# Neural-network predictions for known or invented materials

With ML-r2SCAN+rVV10 with HSE06 band edges, we obtain for the cubic GeTe(110)/hexagonal MoTe2(0001) interface a valence band lineup (GeTe measured from MoTe2) of 0.66 eV.

Calculations on P63mc MgTe(10-10) on P63/mmc InGaO3(10-12), fit 3 with ML-r2SCAN+rVV10 with HSE06 band edges yield a valence band lineup (MgTe measured from InGaO3) of 2.80 eV.

With ML-r2SCAN+rVV10 with HSE06 band edges, we obtain for R-3m RbLaS2(10-14) on R-3m CsICl2(01-12) a valence band lineup (RbLaS2 measured from CsICl2) of 1.30 eV.

Calculations on the zircon-type NbBO4(100)/SiO2(001) [I-42d] interface with ML-r2SCAN+rVV10 with HSE06 band edges yield a valence band lineup (NbBO4 measured from SiO2) of 0.70 eV.

Calculations on P21/m HfSe3(001) on F-43m InP(110) with ML-r2SCAN+rVV10 with HSE06 band edges yield a valence band lineup (HfSe3 measured from InP) of -0.20 eV.

Calculations on the cubic SrTiO3(100)/cubic PbSe(111) interface with ML-r2SCAN+rVV10 with HSE06 band edges yield a valence band lineup (SrTiO3 measured from PbSe) of -2.84 eV.

With ML-r2SCAN+rVV10 with HSE06 band edges, we obtain for the hexagonal CdSe(10-10)/trigonal Sm2O2Se(01-11) interface, coincidence cell 2 (remark: 4f levels left out) a valence band lineup (CdSe measured from Sm2O2Se) of -0.10 eV.

With ML-r2SCAN+rVV10 with HSE06 band edges, we obtain for the antiperovskite Sr3BiN(110)/tetragonal SnO2(100) interface, coincidence cell 2 a valence band lineup (Sr3BiN measured from SnO2) of 3.62 eV.

With ML-r2SCAN+rVV10 with HSE06 band edges, we obtain for the hexagonal SrP(10-10)/monoclinic InGa3N4(010) [wurtzite (11-20)] interface a valence band lineup (SrP measured from InGa3N4) of 1.38 eV.

Calculations on the cubic TiNiSn(110)/pyrochlore Ca2Ta2O7(110) interface with ML-r2SCAN+rVV10 with HSE06 band edges yield a valence band lineup (TiNiSn measured from Ca2Ta2O7) of 2.24 eV.

Calculations on the cubic CdF2(110)/rhombohedral Tl2O(0001) interface with ML-r2SCAN+rVV10 with HSE06 band edges yield a valence band lineup (CdF2 measured from Tl2O) of -3.63 eV.

Calculations on the trigonal SrZn2As2(10-11)/monoclinic HfO2(10-1) interface with ML-r2SCAN+rVV10 with HSE06 band edges yield a valence band lineup (SrZn2As2 measured from HfO2) of 3.77 eV.